Estimates for ideal, clean interfaces

Fd-3m NdMg2(111) on Fd-3m Fe3O4(111) | ML-r²SCAN+rVV10 | ideal work of separation (W_sep): 3.4 J/m2
orthorhombic MoO3(100) with a B2 TiRe(110) overlayer | ML-r²SCAN+rVV10 (remark: this method failed a lab check: work of separation) | ideal work of separation (W_sep): 3.13 J/m2
rhombohedral AlF3(10-14) with a cubic Ca(110) overlayer | ML-r²SCAN+rVV10 (remark: this method failed a lab check: work of separation) | ideal work of separation (W_sep): 0.95 J/m2
P6/mmm NbB2(0001) on Fd-3m LaRh2(111) | ML-r²SCAN+rVV10 | ideal work of separation (W_sep): 4.16 J/m2
P63/mmc Hf(0001) on P4/mbm Mo3B2(100) | ML-r²SCAN+rVV10 | ideal work of separation (W_sep): 4.97 J/m2
C54-type TiSi2(010)/Ir(001) interface | ML-r²SCAN+rVV10 (remark: this method has passed no lab check, and failed one on pairs that react) | separation work: 5.16 J/m2
tetragonal MoSi2(101) with a hexagonal Mo2GaC(10-12) overlayer | ML-r²SCAN+rVV10 | ideal work of separation (W_sep): 2.76 J/m2
hexagonal MoS2(0001) with a cubic GaN(110) overlayer | ML-r²SCAN+rVV10 | ideal work of separation (W_sep): 0.34 J/m2